According to ML-r²SCAN+rVV10, tetragonal K5MgCd4As5 (P-4m2, tetragonal) has a cohesive energy of 2.37 eV/atom. At the ML-r²SCAN level, Y3In4Ni3Sn8 (Pmma) shows a cohesive energy of 3.83 eV/atom. According to ML-r²SCAN, orthorhombic La4ZnN2 (Cmcm, orthorhombic) has a cohesive energy of 4.71 eV/atom. At the ML-r²SCAN level, trigonal Nb6Zn10Co3Rh3 (P3m1, trigonal) shows a cohesive energy of 4.07 eV/atom. At the ML-r²SCAN level, hexagonal Ce2Y3V18Ga12Si30 (P6/mmm, hexagonal) shows a cohesive energy of 4.76 eV/atom. At the ML-r²SCAN+rVV10 level, monoclinic BaCoPuO5 (C2/c, monoclinic) shows a cohesive energy of 5.71 eV/atom. According to ML-r²SCAN+rVV10, AlSb3O6 (I-42m) has a cohesive energy of 4.76 eV/atom. At the ML-r²SCAN+rVV10 level, orthorhombic ScZr5AgTe2 (Cmm2, orthorhombic) shows a cohesive energy of 5.25 eV/atom. According to ML-r²SCAN, cubic BeSiSb2 (Im-3, cubic) has a cohesive energy of 3.28 eV/atom. According to ML-r²SCAN+rVV10, rhombohedral K2La2MgSe7 (R3c, rhombohedral) has a cohesive energy of 4.14 eV/atom. According to ML-r²SCAN, orthorhombic Mo11SAl20O48 (F222, orthorhombic) has a cohesive energy of 6.18 eV/atom. At the ML-r²SCAN level, NaBe4Cd2Sn2P7 (P-4m2) shows a cohesive energy of 3.36 eV/atom. At the ML-r²SCAN level, tetragonal Ca5Ni2Si (I4/mcm, tetragonal) shows a cohesive energy of 3.25 eV/atom. At the ML-r²SCAN level, tetragonal Ti5Rh4Pd (P4/mmm, tetragonal) shows a cohesive energy of 5.65 eV/atom. According to ML-r²SCAN+rVV10, tetragonal TlPb4ScSe6 (I4_1/amd, tetragonal) has a cohesive energy of 3.79 eV/atom. At the ML-r²SCAN level, tetragonal BaSr2Ir (P4mm, tetragonal) shows a cohesive energy of 3.35 eV/atom. According to ML-r²SCAN, Zn2NI (Pna21) has a cohesive energy of 2.62 eV/atom. At the ML-r²SCAN level, orthorhombic Ba3Zn2In9 (Immm, orthorhombic) shows a cohesive energy of 2.61 eV/atom. At the ML-r²SCAN level, orthorhombic UZrO3 (Pnma, orthorhombic) shows a cohesive energy of 7.24 eV/atom. According to ML-r²SCAN, tetragonal Mg4PdAu5 (P4/mmm, tetragonal) has a cohesive energy of 3.33 eV/atom. At the ML-r²SCAN level, hexagonal Hf8B10Bi3 (P-6m2, hexagonal) shows a cohesive energy of 6.55 eV/atom. At the ML-r²SCAN+rVV10 level, Ra2HfSe4 (I4/mmm) shows a cohesive energy of 5.03 eV/atom. At the ML-r²SCAN level, triclinic CoWO3(SeO4) (P-1, triclinic) shows a cohesive energy of 4.99 eV/atom. According to ML-r²SCAN, tetragonal HfPt5Sn (P4/mmm, tetragonal) has a cohesive energy of 6.29 eV/atom.